ML-DFT (r2SCAN) gives monoclinic Ag2 Ru1 Y8 in C2/m, monoclinic a spin polarization at E<sub>F</sub> of 11 %.